Surrogate-model predictions

At the estimated r2SCAN+rVV10 level, a film of cubic LiZn(100) on cubic BaNbO<sub>3</sub>(100) shows a work of separation of 1.75 J/m².

At the estimated r2SCAN+rVV10 level, a film of bcc Nb(110) on orthorhombic Co<sub>2</sub>Si(101) shows a work of separation of 5.21 J/m².

At the estimated r2SCAN+rVV10 level, a film of cubic AcH<sub>2</sub>(110) on γ-Sr<sub>2</sub>GeSe<sub>4</sub>(010) (remark: this method failed a lab check: work of separation) shows a work of separation of 1.7 J/m².

At the estimated r2SCAN+rVV10 level, P63/mmc Ti2InN(0001) on Fd-3m LaRh2(111) shows a work of separation of 3.2 J/m².

According to estimated r2SCAN+rVV10, a film of tetragonal FePd(101) on orthorhombic Y<sub>4</sub>C<sub>5</sub>(100) has a work of separation of 2.03 J/m².

At the estimated r2SCAN+rVV10 level, a film of trigonal Ti<sub>2</sub>O(0001) on α-Ti<sub>3</sub>AlC<sub>2</sub>(0001) shows a work of separation of 4.42 J/m².

At the estimated r2SCAN+rVV10 level, a film of tetragonal BaNb<sub>4</sub>O<sub>6</sub>(001) on rock-salt LiI(110) (remark: this method failed a lab check: work of separation) shows a work of separation of 0.41 J/m².

At the estimated r2SCAN+rVV10 level, a film of C15 LuIr<sub>2</sub>(111) on cubic YB<sub>12</sub>(111) shows a work of separation of 6.08 J/m².

According to estimated r2SCAN+rVV10, Pm-3n Nb3Sn(111) on Fm-3m Cs2SnCl6(111) (remark: this method failed a lab check: work of separation) has a work of separation of 1.63 J/m².

According to estimated r2SCAN+rVV10, a film of monoclinic BaBiO<sub>3</sub>(001) on monoclinic V<sub>2</sub>O<sub>5</sub>(001) has a work of separation of 0.68 J/m².

According to estimated r2SCAN+rVV10, a film of CsCl-type SmRh(110) on WC-type ZrTe(10-11) has a work of separation of 2.43 J/m².

According to estimated r2SCAN+rVV10, C2/m Pt3Si(11-1) on Fm-3m ScSb(100) has a work of separation of 2.36 J/m².

According to estimated r2SCAN+rVV10, an In(101)/Ta-terminated ε-Fe2N-type Ta<sub>2</sub>N(10−11) stack (remark: this method has passed no lab check, and failed one on pairs that react) has a work of separation of 3.11 J/m².

At the estimated r2SCAN+rVV10 level, a film of α-Pt<sub>2</sub>Si(101) on fcc Th(100) shows a work of separation of 3.7 J/m².

According to estimated r2SCAN+rVV10, a film of cubic LaPt<sub>2</sub>(100) on L12 VRh<sub>3</sub>(110) has a work of separation of 4.15 J/m².

According to estimated r2SCAN+rVV10, Fm-3m VN(100) on P42/mnm Ti2N(110) has a work of separation of 4.02 J/m².

At the estimated r2SCAN+rVV10 level, a film of tetragonal NbTe<sub>4</sub>(100) on hexagonal Nb<sub>3</sub>S<sub>4</sub>(10-10) shows a work of separation of 1.12 J/m².

According to estimated r2SCAN+rVV10, a film of hexagonal Hf<sub>2</sub>S(0001) on tetragonal CsAgO(110) (remark: this method failed a lab check: work of separation) has a work of separation of 2.26 J/m².

At the estimated r2SCAN+rVV10 level, I-42d CaGeN2(110) on C2/c LuNbO4(010) shows a work of separation of 1.2 J/m².

According to estimated r2SCAN+rVV10, a film of monoclinic NbTe<sub>2</sub>(20-1) on cubic La(111) has a work of separation of 2.16 J/m².

At the estimated r2SCAN+rVV10 level, a film of tetragonal Zr<sub>3</sub>Te(110) on cubic Ca(100) shows a work of separation of 1.84 J/m².

At the estimated r2SCAN+rVV10 level, Fm-3m YSe(100) on Cmcm BaZnOS(010) (remark: this method failed a lab check: work of separation) shows a work of separation of 0.66 J/m².

At the estimated r2SCAN+rVV10 level, P-3m1 Mg3Sb2(0001) on Fm-3m Rb2O(111) shows a work of separation of 1.23 J/m².

According to estimated r2SCAN+rVV10, a film of tetragonal BaNb<sub>4</sub>O<sub>6</sub>(001) on tetragonal Ta<sub>2</sub>Se(001) has a work of separation of 0.73 J/m².

At the estimated r2SCAN+rVV10 level, a film of tetragonal CuAl<sub>2</sub>(101) on orthorhombic LaScO<sub>3</sub>(100) (remark: this method failed a lab check: work of separation) shows a work of separation of 1.44 J/m².

According to estimated r2SCAN+rVV10, a film of rhombohedral Bi(01-15) on hexagonal SrPd<sub>5</sub>(11-21) has a work of separation of 1.9 J/m².

At the estimated r2SCAN+rVV10 level, a film of hexagonal ZrNi<sub>3</sub>(10-10) on hexagonal Zr(0001) shows a work of separation of 4.5 J/m².

At the estimated r2SCAN+rVV10 level, an Y(0001)/TiSi<sub>2</sub>(010) (C49 type) stack (remark: this method has passed no lab check, and failed one on pairs that react) shows a work of separation of 3.03 J/m².

According to estimated r2SCAN+rVV10, a film of monoclinic TaSb<sub>2</sub>(001) on hexagonal Ru(0001) has a work of separation of 4.14 J/m².

At the estimated r2SCAN+rVV10 level, a film of cubic Ar(100) on InSe(0001) [P6<sub>3</sub>/mmc] shows a work of separation of 0.12 J/m².

According to estimated r2SCAN+rVV10, Pnnm PtGe2(110) on Pm-3m YbHg(110) has a work of separation of 2 J/m².

According to estimated r2SCAN+rVV10, a film of cubic AuZn(111) on cementite-type Cr<sub>3</sub>C(010) has a work of separation of 3.75 J/m².